Estimates for ideal, clean interfaces

| Crystal | Functional | Remark | Result |
|---|---|---|---|
| cubic LuPd(111)/L12 CuAu3(111) interface | surrogate r²SCAN+rVV10 | - | ideal work of separation (W_sep) 3.2 J m-2 |
| β-Mo2N(100)/tetragonal Y2BiO2(103) interface | surrogate r²SCAN+rVV10 | - | ideal work of separation (W_sep) 1.96 J m-2 |
| α-Ga(001)/tetragonal KInTe2(100) interface | surrogate r²SCAN+rVV10 | this method failed a lab check: work of separation | ideal work of separation (W_sep) 0.49 J m-2 |
| orthorhombic AuSn4(001)/trigonal La2O3(0001) interface | surrogate r²SCAN+rVV10 | this method failed a lab check: work of separation | ideal work of separation (W_sep) 0.68 J m-2 |
| tetragonal Sr2Nb5O9(001)/orthorhombic RbO(001) interface | surrogate r²SCAN+rVV10 | this method failed a lab check: work of separation | ideal work of separation (W_sep) 0.73 J m-2 |
| hexagonal BaAg5(10-10)/tetragonal Ca4As2O(001) interface | surrogate r²SCAN+rVV10 | this method failed a lab check: work of separation | ideal work of separation (W_sep) 0.99 J m-2 |
| P-3m1 La2O2S(0001) on I222 Ag2BaSnS4(100) | surrogate r²SCAN+rVV10 | - | ideal work of separation (W_sep) 0.52 J m-2 |
| tetragonal CuAu(110)/bcc Nb(110) interface | surrogate r²SCAN+rVV10 | - | ideal work of separation (W_sep) 4.01 J m-2 |
| P4/nmm CuMnAs(100) on I4/mmm NbGa3(001) | surrogate r²SCAN+rVV10 | - | ideal work of separation (W_sep) 2.62 J m-2 |
| cubic LuMg(100)/anti-ThCr2Si2-type Gd2BiO2(101) interface | surrogate r²SCAN+rVV10 | - | ideal work of separation (W_sep) 2.71 J m-2 |
| orthorhombic CaAg(010)/cubic FeCo(110) interface | surrogate r²SCAN+rVV10 | - | ideal work of separation (W_sep) 2.26 J m-2 |
| cubic NaBr(100)/cubic ZnGa2O4(100) interface | surrogate r²SCAN+rVV10 | - | ideal work of separation (W_sep) 0.78 J m-2 |
| fluorite-type PrH2(110)/trigonal Ni2In3(01-11) interface | surrogate r²SCAN+rVV10 | - | ideal work of separation (W_sep) 1.51 J m-2 |
| fcc Au(110)/cubic Sc4C3(110) interface | surrogate r²SCAN+rVV10 | this method failed a lab check: work of separation | ideal work of separation (W_sep) 3.05 J m-2 |
| antiperovskite Ti3InN(110)/orthorhombic Mo2C(010) interface | surrogate r²SCAN+rVV10 | - | ideal work of separation (W_sep) 4.91 J m-2 |
| fluorite-structured CaF2(111)/Pd(111) interface | surrogate r²SCAN+rVV10 | this method failed a lab check: a work of adhesion's change between two substrates | separation work 0.57 J m-2 |
| cubic Cs2PtCl6(110)/orthorhombic GdAlO3(100) interface | surrogate r²SCAN+rVV10 | - | ideal work of separation (W_sep) 1 J m-2 |
| monoclinic Nb2Se(001)/cubic Sc2O3(110) interface | surrogate r²SCAN+rVV10 | this method failed a lab check: work of separation | ideal work of separation (W_sep) 1.25 J m-2 |
| tetragonal Ta2Si(112)/rhombohedral CdCN2(01-12) interface | surrogate r²SCAN+rVV10 | this method failed a lab check: work of separation | ideal work of separation (W_sep) 2.09 J m-2 |
| wurtz-stannite AgCd2GaS4(110)/cubic CaO(100) interface | surrogate r²SCAN+rVV10 | - | ideal work of separation (W_sep) 0.48 J m-2 |
| rock-salt PaAs(100)/hexagonal Co(0001) interface | surrogate r²SCAN+rVV10 | - | ideal work of separation (W_sep) 3.79 J m-2 |
| cubic PtSn2(110)/cubic LuRh2(111) interface | surrogate r²SCAN+rVV10 | - | ideal work of separation (W_sep) 2.67 J m-2 |
| hexagonal Ti2AlC(0001)/cubic NaCl(110) interface | surrogate r²SCAN+rVV10 | this method failed a lab check: work of separation | ideal work of separation (W_sep) 0.9 J m-2 |
| stannite Cu2CdSnTe4(001)/cubic MgSe2(110) interface | surrogate r²SCAN+rVV10 | - | ideal work of separation (W_sep) 0.48 J m-2 |
| P4/mmm CoPt(001) on Pnma NiSi(111) | surrogate r²SCAN+rVV10 | - | ideal work of separation (W_sep) 4.8 J m-2 |
| tetragonal CuInS2(101)/rhombohedral RbLuO2(10-14) interface | surrogate r²SCAN+rVV10 | - | ideal work of separation (W_sep) 0.59 J m-2 |
| cubic BaMoO3(100)/trigonal Ag2F(10-10) interface | surrogate r²SCAN+rVV10 | - | ideal work of separation (W_sep) 1.89 J m-2 |
| C15 NdPt2(110)/rhombohedral Sb(0001) interface | surrogate r²SCAN+rVV10 | - | ideal work of separation (W_sep) 1.65 J m-2 |
| zinc-blende BeTe(110)/tetragonal Cu2S(101) interface | surrogate r²SCAN+rVV10 | - | ideal work of separation (W_sep) 0.54 J m-2 |
| trigonal Ti2O(10-10)/hexagonal C(0001) interface | surrogate r²SCAN+rVV10 | - | ideal work of separation (W_sep) 1.51 J m-2 |
| Cmcm HfTe5(010) on P63/mcm Hf5Ge3(0001) | surrogate r²SCAN+rVV10 | - | ideal work of separation (W_sep) 1.76 J m-2 |
| hexagonal Ti(10-11)/hexagonal Ho(10-10) interface | surrogate r²SCAN+rVV10 | - | ideal work of separation (W_sep) 3.16 J m-2 |